Surrogate-model predictions

Compound; Space group; System; Method; Remark; Result
bulk 2H-WSe2; -; Zr_i diffusion, 1+ charge state; ML-DFT-HSE06; -; migration barrier 1.81 eV
diamond cubic Si; -; lattice vacancy complexed with the copper interstitial (V_Si–Cu_i); estimated DFT-HSE06; -; binding energy for (V_Si-Cu_i)⁰ formed from V_Si¹⁻ + Cu_i¹⁺ (positive means attraction) 1.69 eV
wurtzite ZnO; No. 186; chlorine interstitial complexed with the copper interstitial (Cl_i–Cu_i); surrogate DFT-HSE06; shallow levels aren't counted; (3+/2+) triple donor level above the valence band 0.37 eV
InGaZnO4; No. 10; calcium at the gallium position complexed with calcium at the zinc position (CaGa–CaZn), ordered arrangement of the alloy atoms; estimated DFT-HSE06; -; binding energy for (Ca_Ga-Ca_Zn)¹⁻ formed from Ca_Ga¹⁻ + Ca_Zn⁰ (positive means attraction) 0 eV
zircon-type HfSiO4; -; tin at the silicon position complexed with a silicon vacancy (SnSi–VSi); estimated DFT-HSE06; -; binding energy for (Sn_Si-V_Si)⁰ formed from Sn_Si⁰ + V_Si⁰ (positive means attraction) 0.54 eV
monoclinic ZrO2; No. 14; oxygen vacancy complexed with the manganese interstitial (V_O–Mn_i); ML-estimated DFT-HSE06; -; binding energy for Fermi level in the middle of the gap (positive means attraction) 0.24 eV
baddeleyite-type HfO2; -; strontium at the hafnium position complexed with the iron interstitial (Sr_Hf–Fe_i); ML-predicted DFT-HSE06; -; binding energy for (Sr_Hf-Fe_i)¹⁺ formed from Sr_Hf²⁻ + Fe_i³⁺ (positive means attraction) 1.96 eV
bixbyite In2O3; Ia-3; Ca on In's site next to interstitial O; ML-predicted DFT-HSE06; shallow levels aren't counted; (2+/1+) double donor level above the valence band 0.18 eV
zinc-blende InP; No. 216; barium at the indium position complexed with silicon at the indium position (BaIn–SiIn); surrogate DFT-HSE06; shallow levels aren't counted; (1+/0) donor level above the valence band 0.16 eV
α-Al2O3; No. 167; hafnium at the aluminum position complexed with yttrium at the aluminum position (HfAl–YAl); ML-predicted DFT-HSE06; shallow levels aren't counted; (2+/1+) double donor level above the valence band 0.12 eV
ordered Hf0.5Zr0.5O2; No. 7; boron at the hafnium position complexed with fluorine at the oxygen position (BHf–FO), ordered arrangement of the alloy atoms; ML-DFT-HSE06; shallow levels aren't counted; (2+/1+) double donor level below the conduction band 4.89 eV
wurtzite BeO; -; diffusion of beryllium-site germanium via beryllium vacancies, 2- charge state; estimated DFT-r2SCAN; -; migration barrier 2.23 eV
tetragonal SnO; -; Fe_i diffusion, 1+ charge state; ML-predicted DFT-HSE06; -; migration barrier 0.43 eV
zinc-blende GaAs; -; arsenic-on-gallium antisite complexed with niobium at the gallium position (AsGa–NbGa); ML-DFT-HSE06; shallow levels aren't counted; (1+/0) donor level above the valence band 0.79 eV
rutile SnO2; No. 136; sulfur at the oxygen position complexed with zinc at the tin position (SO–ZnSn); surrogate DFT-HSE06; -; binding energy for neutral pair from neutral constituents (positive means attraction) 3.05 eV
SiC; P63mc; Sr migration by the interstitial mechanism, 4H, charge +2; ML-DFT-r2SCAN; -; migration barrier 2.45 eV
zinc-blende GaSb; No. 216; beryllium at the gallium position complexed with the nitrogen interstitial (Be_Ga–N_i); ML-estimated DFT-HSE06; -; binding energy for (Be_Ga-N_i)⁰ formed from Be_Ga¹⁻ + N_i¹⁺ (positive means attraction) 0.69 eV
cubic Y2O3; -; boron at the yttrium position complexed with strontium at the yttrium position (BY–SrY); estimated DFT-HSE06; -; binding energy for (B_Y-Sr_Y)⁰ formed from B_Y¹⁺ + Sr_Y¹⁻ (positive means attraction) 0.74 eV
zircon-type ZrSiO4; -; diffusion of oxygen-site carbon via oxygen vacancies, 2- charge state; ML-predicted DFT-r2SCAN; -; migration barrier 3.89 eV
MgO; No. 225; scandium at the magnesium position complexed with strontium at the magnesium position (ScMg–SrMg); ML-predicted DFT-HSE06; shallow levels aren't counted; (1+/0) donor level above the valence band 6.18 eV
low quartz (SiO2); -; nitrogen at the oxygen position complexed with an oxygen interstitial (N_O–O_i); ML-DFT-HSE06; -; binding energy for Fermi level in the middle of the gap (positive means attraction) 1.98 eV
wurtzite AlN; -; silver at the aluminum position complexed with a nitrogen vacancy (AgAl–VN); estimated DFT-HSE06; shallow levels aren't counted; (1-/2-) double acceptor level above the valence band 5.3 eV
α-quartz GeO2; No. 152; aluminum at the germanium position complexed with iron at the germanium position (AlGe–FeGe); ML-DFT-HSE06; -; binding energy for Fermi level at the host's own trapped hole's level (positive means attraction) 0.14 eV
tetragonal SrTiO3; No. 140; tin at the strontium position complexed with the carbon interstitial (Sn_Sr–C_i); ML-DFT-HSE06; -; binding energy for (Sn_Sr-C_i)²⁺ formed from Sn_Sr¹⁺ + C_i¹⁺ (positive means attraction) 1.2 eV